Estimates, from a fitted model

Columns: ML-estimated band gap [eV]; ML-estimated static dielectric constant; ML-estimated mean atomic volume [Å³]; ML-estimated modulus of rigidity [GPa]; ML-estimated highest optical phonon frequency [meV]
Cs0.04K0.96Ta3Mo2O12, 2.01, 33.8, 13.3, 66, 117
C3Cl6HoSe2, 3.57, 5.4, 26, 5.9, 129
Cs0.38Rb0.62SnI3, 1.46, 23.9, 44, 7.1, 13.6
Cs2Se, 3.26, 7.3, 44, 5.8, 12.7
O9SbScSm4, 3.74, 18.7, 14.6, 55, 86.3
Ga4O4Se3, 2.16, 11.3, 17.7, 27, 82.4
Cu13GeKSe12Tl3, 1.10, 16.3, 21, 15, 31.3
Lu2Ti0.96Te0.04O5, 3.76, 14.8, 13.2, 71, 101
Al0.41Zn0.0015In0.0485B0.54N, 5.14, 9.5, 9.2, 130, 148
GdTe4V, 0.24, 17.2, 29, 17, 32.2
As5Se6, 1.87, 12.3, 27, 10, 34.7
NaSb0.92Al0.08P2S6, 2.44, 13.2, 24, 10, 72.3
CsP2RbTe8, 1.36, 11.4, 38, 6.6, 46.9
HfO1.94S0.06 (P21/c), 5.41, 16.9, 11.7, 100, 95.1
CaDy2Se5Tl2, 1.70, 20.4, 28, 24, 23.9
OsAsSe, 0.99, 22.5, 17.5, 110, 42.6
RbNdGeSe4, 2.29, 11.4, 30, 13, 35.6
La0.2Y0.8H3, 2.40, 19.3, 10.1, 50, 201
In1.3Ag2GeBi0.7S6, 1.85, 18.6, 23, 18, 48.5
AgAlSe4Sn, 1.78, 10.0, 26, 17, 44.1
Hg8S15Sn4, 1.90, 18.9, 24, 16, 43.9
GePRu, 0.83, 29.7, 15.0, 100, 54.1
GeHg2S4, 2.18, 16.5, 23, 18, 50.4
SbO0.97S0.03I, 2.18, 28.8, 26, 14, 67.9